A fitted model's guesses for real and hypothetical materials.

Formula  Theory  Mass density [g cm⁻³]
melt-quenched amorphous Si-Al-Y-Sr-O (cation ratio Si:Al:Y:Sr = 43:37:12:8)  an ML model of a learned potential  3.00
amorphous Ge44Ga11Se8S37  an ML model of a learned potential  3.95
amorphous Al57Y43 oxide  an ML model of a learned potential  4.01
melt-quenched amorphous Si<sub>24.6</sub>Sc<sub>11.6</sub>O<sub>58</sub>N<sub>5.7</sub>  an ML model of a learned potential  2.71
melt-quenched amorphous Te-Ge-Si-Se (22 at.% Ge, 14 at.% Si and 4 at.% Se, balance Te)  an ML model of a learned potential  4.78
melt-quenched amorphous La-Si-Nb-O (cation ratio La:Si:Nb = 69:24:7)  an ML model of a learned potential  5.46
melt-quenched amorphous Si<sub>25.7</sub>Mg<sub>12.3</sub>Ti<sub>2.9</sub>O<sub>38.4</sub>N<sub>20.7</sub>  an ML model of a learned potential  2.77
melt-quenched amorphous Te-As-Ge-S (26 at.% As, 10 at.% Ge and 5 at.% S, balance Te)  an ML model of a learned potential  5.19
amorphous As70Y16Ti14 oxide  an ML model of a learned potential  3.90
amorphous Si60Sr40 oxynitride with 17% N  an ML model of a learned potential  3.41
melt-quenched amorphous Si<sub>23.5</sub>Mg<sub>12.6</sub>Y<sub>5.9</sub>O<sub>37.1</sub>N<sub>20.9</sub>  an ML model of a learned potential  3.21
melt-quenched amorphous Si-Sc-Y-O (cation ratio Si:Sc:Y = 57:27:16)  an ML model of a learned potential  3.11
melt-quenched amorphous Si<sub>19.8</sub>La<sub>15.1</sub>Ti<sub>3.9</sub>O<sub>43.4</sub>N<sub>17.7</sub>  an ML model of a learned potential  4.46
melt-quenched amorphous Al<sub>24.8</sub>Si<sub>16.5</sub>O<sub>35.8</sub>N<sub>22.9</sub>  an ML model of a learned potential  2.87
melt-quenched amorphous Al-Mg-Si-Ti-O (cation ratio Al:Mg:Si:Ti = 51:31:12:6)  an ML model of a learned potential  2.84
melt-quenched amorphous Si-Mg-O (cation ratio Si:Mg = 76:24)  an ML model of a learned potential  2.33